Neural-network predictions for known or invented materials

| Compound | Symmetry | Case | Functional | Remark | Result |
|---|---|---|---|---|---|
| MgZrCl6 | Pc | - | ML-r2SCAN+rVV10 | - | CBM effective mass 6.2 m_e |
| triclinic Na4ZrS4 | P-1, triclinic | - | ML-r2SCAN+rVV10 | - | ΔHf -1.54 eV per atom |
| monoclinic C7H12O10SZn | Cc, monoclinic | - | ML-r2SCAN+rVV10 | - | hole effective mass mh* 9.0 m_e |
| rhombohedral MgTiF6 (magnesium hexafluorotitanate) | R-3, rhombohedral | - | ML-r2SCAN+U | - | modulus of rigidity (G) 30.6 GPa |
| a-Ge–Te–Se (31 at.% Ge, 23 at.% Te and 46 at.% Se) | - | - | ML-r²SCAN | a learned potential made the glass | static dielectric constant ε0 12.2 |
| triclinic Al3Ga2Ag6Te10P27 | P1, triclinic | - | ML-r²SCAN | - | modulus of rigidity (G) 22.9 GPa |
| monoclinic InBS3 | C2/m, monoclinic | - | ML-r2SCAN+rVV10 | - | CBM effective mass 0.53 m_e |
| GeMoO4 | I41md | (100) surface | an ML model of the study of adsorption in HSE06+D4 (starting from r2SCAN's structures) | - | fluorine adsorption energy E_ads at the HSE06-D4 level -1.07 eV |
| cubic Ge(TeO3)2 | Pa-3, cubic | chlorine incorporated on the oxygen sublattice (Cl_O) | ML-HSE06 | further charges may be stable | (0/+) charge transition level above the VBM 3.20 eV |
| (102) tetragonal LiLaP2 surface | P4/nmm, tetragonal | - | ML-r2SCAN+rVV10 | - | electron work function 3.47 eV |
| monoclinic CsCuCdGaO4 | Pc, monoclinic | - | ML-r²SCAN | - | estimated band gap 0.98 eV |
| triclinic FeNiGa2O6 | P-1, triclinic | - | ML-r2SCAN+U | - | hole effective mass mh* 3.7 m_e |